Machine-learning estimates, not calculations

Ag(001) bonded to SiC(110) (zinc blende type) was studied in estimated r2SCAN+rVV10 (remark: this method failed its lab check), where its interface separation energy equals 1.92 J m⁻².
Im-3m Ta(110) deposited on Fm-3m NdN(100) was studied in estimated r2SCAN+rVV10 (remark: this method failed a lab check: work of separation), where its work of separation per unit area equals 2.6 J m⁻².
Fm-3m Mg₂Si(110) deposited on P-43m Cu₃TaS₄(110) was studied in estimated r2SCAN+rVV10, where its work of separation per unit area equals 1 J m⁻².
Within estimated r2SCAN+rVV10, Im-3m V(100) deposited on Pnma TlAgTe(001) (remark: this method failed a lab check: work of separation) is found to have a work of separation per unit area of 1.98 J m⁻².
I4/mcm BaTe₂(112) deposited on F-43m CdTe(100) was studied in estimated r2SCAN+rVV10, where its work of separation per unit area equals 0.55 J m⁻².
Fm-3m TaN(100) deposited on Cmc2₁ WP₂(021) was studied in estimated r2SCAN+rVV10, where its work of separation per unit area equals 2.58 J m⁻².
Within estimated r2SCAN+rVV10, Pm-3m LaMg(100) deposited on P-43m Cu₃VSe₄(100) (remark: this method failed a lab check: work of separation) is found to have a work of separation per unit area of 2.17 J m⁻².
R-3m Ti8C5(01-15) on Cmc21 WP2(010) was studied in estimated r2SCAN+rVV10, where its work of separation per unit area equals 2.95 J m⁻².
Immm V3B4(112) on I4/mcm Zr2Ni(211) was studied in estimated r2SCAN+rVV10, where its work of separation per unit area equals 4.43 J m⁻².
Within estimated r2SCAN+rVV10, Pm-3m ZrRu(100) on Pnma LaAsTe(001) (remark: this method failed a lab check: work of separation) is found to have a work of separation per unit area of 2.45 J m⁻².
Within estimated r2SCAN+rVV10, F-43m BeTe(110) deposited on Fm-3m Li₂O(111) is found to have a work of separation per unit area of 0.23 J m⁻².
P4/mmm CoPt(001) on Pm-3n V3Sn(100) was studied in estimated r2SCAN+rVV10, where its work of separation per unit area equals 4.59 J m⁻².
P-3m1 MgBr2(0001) on Pnma SrGd2O4(100) was studied in estimated r2SCAN+rVV10, where its work of separation per unit area equals 0.25 J m⁻².
Within estimated r2SCAN+rVV10, Cmcm CaAg(111) deposited on P6₃/m Ti₃Se₄(10-10) is found to have a work of separation per unit area of 1.25 J m⁻².
Within estimated r2SCAN+rVV10, Pm-3m YZn(111) deposited on Pmmn CuTe(001) is found to have a work of separation per unit area of 1.8 J m⁻².
Within estimated r2SCAN+rVV10, P6₃/mmc Os(0001) deposited on R-3m TlBiS₂(0001) (remark: this method failed a lab check: work of separation) is found to have a work of separation per unit area of 0.93 J m⁻².
Within estimated r2SCAN+rVV10, P4/mmm CoPt(101) deposited on Im-3m W(111) is found to have a work of separation per unit area of 4.73 J m⁻².
Pm-3m YPd3(110) on P4mm BaTiO3(210) was studied in estimated r2SCAN+rVV10 (remark: this method failed a lab check: work of separation), where its work of separation per unit area equals 1.78 J m⁻².
Within estimated r2SCAN+rVV10, Pnma CaZrO3(010) on Pnma LaInO3(100) is found to have a work of separation per unit area of 1.28 J m⁻².
Rh(111) bonded to W-terminated tungsten carbide-structured WC(0001) was studied in estimated r2SCAN+rVV10 (remark: this method has passed no lab check, and failed one on pairs that react), where its interface separation energy equals 5.76 J m⁻².
Within estimated r2SCAN+rVV10, I4/mmm ZrH₂(101) deposited on Pnma CaTiO₃(010) (remark: this method failed a lab check: work of separation) is found to have a work of separation per unit area of 1.54 J m⁻².
P4/mmm TiAl(110) deposited on I4/mmm Pt₂Si(112) was studied in estimated r2SCAN+rVV10, where its work of separation per unit area equals 3.53 J m⁻².
Within estimated r2SCAN+rVV10, Y(0001) bonded to lithium niobate-structured LiTaO₃(10−10) (remark: this method failed a lab check: a work of adhesion's change between two substrates) is found to have an interface separation energy of 2.07 J m⁻².
Fm-3m Ag(110) on C2/m AlWO4(20-1) was studied in estimated r2SCAN+rVV10 (remark: this method failed a lab check: work of separation), where its work of separation per unit area equals 0.92 J m⁻².